Estimates for ideal, clean interfaces

We ran ML-predicted r2SCAN+rVV10 on Ti3O(0001)/TbZn(111) and found that its ideal work of separation (W_sep) is 3.33 J m-2.

We ran ML-predicted r2SCAN+rVV10 on Pd(001) on YAlO3(010) (orthorhombic perovskite structure) (remark: this method failed a lab check: a work of adhesion's change between two substrates) and found that its separation work is 2.06 J m-2.

We ran ML-predicted r2SCAN+rVV10 on Zr(0001)/Ru2B3(10-10) and found that its ideal work of separation (W_sep) is 5.39 J m-2.

We ran ML-predicted r2SCAN+rVV10 on YB4(001)/Ni3Si(110) and found that its ideal work of separation (W_sep) is 4.31 J m-2.

We ran ML-predicted r2SCAN+rVV10 on Hf(0001)/Bi2Se3(0001) (remark: this method failed a lab check: work of separation) and found that its ideal work of separation (W_sep) is 2.63 J m-2.

When TiSi(001)/CaWO4(112) is calculated with ML-predicted r2SCAN+rVV10 (remark: this method failed a lab check: work of separation), the ideal work of separation (W_sep) is 1.21 J m-2.

When Pm-3m YZn(110) on P4132 Nb3Al2C(110) is calculated with ML-predicted r2SCAN+rVV10, the ideal work of separation (W_sep) is 3.23 J m-2.

We ran ML-predicted r2SCAN+rVV10 on PdAs2(111)/GeSb2Te4(0001) (remark: this method failed a lab check: work of separation) and found that its ideal work of separation (W_sep) is 0.85 J m-2.